# Estimates from a network trained on simulations for possibly hypothetical materials

When the (010) surface of Cd2InAsS2 [Imm2] is calculated with ML-r²SCAN, the ionization energy is 5.51 eV.

When CdMg2Se3 [Cc, No. 9] is calculated with ML-r²SCAN+rVV10, the mean lattice thermal conductivity with one isotope of each element at 300 K by the Boltzmann equation in r2SCAN is 5.5 W/(m K).

We ran ML-r²SCAN on the (101) surface of AlNi [P4/mmm] and found that its adsorption energy of H2O by r2SCAN is -0.50 eV.

We ran ML-r²SCAN on a (001)-oriented ordered Hf0.875Zr0.125O2 surface [P1, No. 1] and found that its surface energy is 1.55 J/m2.

We ran ML-r²SCAN on the Be–Ba exchange defect in BaBeGe2P4 [I-4, No. 82] (charge: 0) and found that its energy to exchange two nearby atoms is 3.29 eV.

We ran ML-HSE on BiIF2 [P3m1, No. 156] and found that its predicted band gap is 2.95 eV.

When ordered Cs1.5K0.5ZnSn [Pm, No. 6] is calculated with ML-r²SCAN, the hole mass is 1.61 m_e.

We ran ML-r²SCAN on amorphous Si41Zn39W13Sn7 oxide (remark: a learned potential made the glass) and found that its static dielectric constant is 8.1.

When a (211)-oriented CuPtSbS2 surface [Pnma, No. 62] is calculated with ML-r²SCAN+rVV10, the surface energy is 0.77 J/m2.

When 1L-α-In2Se3 (tetrahedral In down) supported on Cd(0001) is calculated with ML-r²SCAN+rVV10 with HSE06 band edges (remark: this method failed a lab check), the electron barrier is 0.08 eV.

We ran ML-r²SCAN+D3 on amorphous Sb18Ge27Te55 (remark: a learned potential made the glass) and found that its formation energy is 0.03 eV/atom.

When Fm-3m Co2MnGe(100) on I-42d CuBS2(101) is calculated with ML-r²SCAN+rVV10 with HSE06 band edges (remark: this method failed a lab check), the electron barrier is 1.53 eV.

When As vacancy in CdGeAs2 [I-42d] is calculated with ML-r²SCAN with HSE06 band edges (remark: further charges may be stable), the transition level above valence band (0/-1) is 0.19 eV.

When a-La–As–Sb (9 at.% La, 63 at.% As and 28 at.% Sb) is calculated with ML-r²SCAN with HSE06's shift (remark: a learned potential made the glass; this method failed a lab check), the predicted Tauc gap is 0.77 eV.

We ran ML-r²SCAN+rVV10 on the (101) surface of CoZnPF [Pnma] and found that its work function is 4.76 eV.

We ran ML-r²SCAN on RaAl4O7 [P2/c, No. 13] and found that its bulk modulus is 96 GPa.

We ran ML-r²SCAN on PdB [Pnma, No. 62] and found that its mean linear thermal expansion at 300 K is 8.8 ppm/K.

We ran ML-r²SCAN on a neutral cobalt-site vacancy in Mn3Co4As [I4/mmm, No. 139] (Co-rich chemical potentials) and found that its formation energy is 1.37 eV.

We ran ML-HSE on phosphorus on the selenium site in Rb8Sb2Se [Immm, No. 71] (remark: further charges may be stable) and found that its transition level above valence band (+1/0) is 0.17 eV.

When P42/mnm MnF2(101) on I4/mmm Sr2TiO4(001) is calculated with ML-r²SCAN+rVV10 (remark: this method failed a lab check), the work of separation is 1.06 J/m².

We ran ML-r²SCAN on Y2Ag3IrSb4 [P4/mmm] and found that its formation energy is -0.42 eV/atom.

When C12H36Cl2AmY4 [I-42m, No. 121] is calculated with ML-r²SCAN+rVV10, the hole mass is 30.4 m_e.

When NaAlCr2O8 [R-3] is calculated with ML-r²SCAN, the hole mass is 4.2 m_e.

When InSe(0001) [P6_3/mmc] grown on Sc2O3(100) is calculated with ML-r²SCAN+rVV10 (remark: this method failed a lab check), the work of separation is 0.49 J/m².

We ran ML-r²SCAN+rVV10 on 1L-α-In2Se3 (tetrahedral In down) supported on Co(10-10) and found that its unrelaxed work of separation is 3.02 J/m².

We ran ML-r²SCAN with HSE06 band edges on lithium on the beryllium site in ordered BeSi0.5Ge0.5N2 [I-4, No. 82] (remark: further charges may be stable) and found that its transition level above valence band (0/-1) is 0.94 eV.

When LiBaMg11 [I4mm] is calculated with ML-r²SCAN+rVV10, the plasma frequency is 4.25 eV.

When a-Ge–Te–Se (46 at.% Ge, 10 at.% Te and 44 at.% Se) is calculated with ML-r²SCAN+D3 (remark: a learned potential made the glass), the formation energy is -0.11 eV/atom.

When lithium at an interstitial site in K2Co3O6 [C2, No. 5] is calculated with ML-HSE (remark: further charges may be stable), the transition level above valence band (+1/0) is 2.17 eV.

We ran ML-r²SCAN on amorphous Sn56In22Al16Ga6 oxide (remark: a learned potential made the glass) and found that its static dielectric constant is 14.0.

We ran ML-r²SCAN+rVV10 on amorphous Sn56In26Zn11Hf7 oxide (remark: a learned potential made the glass) and found that its Young's modulus is 122 GPa.

We ran ML-LDA on PdCuGa3 [I4mm] and found that its bulk modulus is 125 GPa.